Estimates from a network trained on simulations for possibly hypothetical materials (not first-principles results).

We ran ML-r2SCAN+rVV10 on PaSe3 (001) [P21/m] covered by α-Ga (001) (remark: this method failed a lab check) and found that its work of separation W_sep is 0.61 J m⁻².